These calculated values have been blurred a little, so none is exact.

With the approximate HSE06 functional, the Eb for neutral pair from neutral constituents (> 0 is attractive) for the Zr-Zr pair (Zr_Sc–Zr_Sc) in cubic scandium(III) oxide (Ia-3) works out to 0.1 eV.
Density functional theory with approximate r2SCAN puts the E_seg (relative to bulk Si0.25Ge0.75) for the Ge/Si0.25Ge0.75(001) heterojunction with an interfacial Ge or Si atom replaced by In (1.59 x 10^14 cm^-2) (remark: the alloy is an ordered stand-in) at about -0.1 eV.
This section concerns the F-Ga pair (F_O–Ga_Zr) in monoclinic zirconium oxide (P21/c), whose (0/-2) CTL above the VBM in approximate PBE0 is about 5.25 eV.
We report the approximate r2SCAN Eb for Mg_Hf (q = -2) + W_Hf (q = +1) ⇌ (Mg_Hf–W_Hf) (q = -1) (> 0 is attractive) for Mg on Hf's site next to W on Hf's site in HfZrO4 (Pc, an ordered alloy) as 0.95 eV.
According to approximate HSE06, the metastable (+1/0) CTL below the CBM for the F-Ge pair (F_O–Ge_La) in hexagonal lanthanum(III) oxide equals about 2.67 eV.
In this work, the E_seg (relative to bulk Al0.25Ga0.75N) for an interstitial copper atom at the interface of Al0.25Ga0.75N grown on (0001)-oriented GaN (2.85 x 10^14 cm^-2) at the approximate r2SCAN level is -0.1 eV.
Question: For an interstitial Br atom at the Si0.75Ge0.25-on-Si(001) interface (1.69 x 10^14 cm^-2) (remark: the alloy is an ordered stand-in), what is the energy difference, interfacial interstitial minus principal interface site in approximate r2SCAN? Answer: about 0.0 eV.
For the metastable (+2/+1) CTL below the CBM of C on O's site next to Y on Hf's site in monoclinic HfO2 (P21/c), approximate HSE06 yields 2.31 eV.
